At the ML-r2SCAN+rVV10 level, cubic Ni3Ge(110) on fcc Ag(111) (remark: this method failed a lab check) shows an ideal work of separation (W_sep) of 2.89 J m⁻².
At the ML-RPBE level, the (331) cubic LiRaLaTeO6 surface (F-43m, No. 216) shows a H adsorption energy (RPBE) of -0.23 eV.
According to ML-RPBE, the (001) orthorhombic VIn14Ge surface (Cmmm, No. 65) has an O adsorption energy (RPBE) of 0.28 eV.
According to ML-DFT-r2SCAN, monoclinic Mg2Cu5Al5 (C2/m, No. 12) has a plasma frequency ωp of 5.84 eV.
According to ML-r2SCAN+U, orthorhombic BaVSi2O7 (Cmcm, No. 63) has a predicted energy gap of 2.66 eV.
According to ML-DFT-r2SCAN, the (100) tetragonal Al2GeS surface (I-42d, No. 122) (from the bulk band edges) has an ionisation energy of 5.49 eV.
At the ML-DFT-r2SCAN level, trigonal HfTa2NbSiTe7 (P-3m1, No. 164) shows a modulus of elasticity in shear of 23.5 GPa.
According to ML-DFT-r2SCAN, orthorhombic Ca12Zn10In3Rh (Cmcm, No. 63) has a ΔHf of -0.35 eV atom⁻¹.
At the ML-DFT-r2SCAN level, the (20-1) monoclinic Ba3SrGe2 surface (P2_1/m, No. 11) shows an ionisation energy of 1.97 eV.
At the ML-DFT-PBEsol level, the (001) orthorhombic TaPdGe surface (Pnma, No. 62) shows a vacuum work function of 4.59 eV.
At the ML-DFT-HSE06 level, Na2NiZrS4 (P2/m) shows a predicted energy gap of 1.76 eV.
According to ML-DFT-r2SCAN, the (100) cubic InCu3Ni4O12 surface (Im-3, No. 204) has a γ_surf of 1.53 J m⁻².
According to ML-DFT-r2SCAN, the (11-20) rhombohedral Ba4IrO6 surface (R-3c, No. 167) has an ionisation energy of 1.90 eV.
According to ML-r2SCAN+rVV10, monolayer arsenene contacted by Pt(100) has an unrelaxed work of separation W_sep of 2.29 J m⁻².
According to ML-DFT-r2SCAN, the (210) cubic ZrNiRhZn surface (F-43m, No. 216) has a vacuum work function of 3.98 eV.
At the ML-DFT-r2SCAN level, monoclinic Sr2PaIn3O9 (P2_1/c, No. 14) shows a conduction-band effective mass of 0.43 mₑ.
According to ML-DFT-r2SCAN, tetragonal CaTa2Ir2 (I4/mmm, No. 139) has a modulus of elasticity in shear of 58 GPa.
At the ML-RPBE level, the (010) orthorhombic TiWB2 surface (Cmcm, No. 63) shows a N adsorption energy (RPBE) of -2.23 eV.
According to ML-DFT-r2SCAN, SrCaC2O5 (P21/c) has an ε∞ of 2.72.
At the ML-DFT-r2SCAN level, non-crystalline Hf0.67Ti0.33O2 (remark: a learned potential made the glass) shows a static relative permittivity of 22.0.
At the ML-GW (G₀W₀@r2SCAN) level, triclinic TiTa2O7 (P-1, No. 2) shows a predicted energy gap of 4.23 eV.
At the ML-r2SCAN+rVV10 level, monolayer ZrS2 on 1T-TaS2 shows an unrelaxed work of separation W_sep of 0.25 J m⁻².
According to ML-r2SCAN+rVV10, monolayer MoSi2N4 on Sb(01-12) has an unrelaxed work of separation W_sep of 0.31 J m⁻².
At the ML-r2SCAN+U level, the (131) monoclinic Ag2TaNbO6 surface (C2/m, No. 12) shows an ionisation energy of 6.39 eV.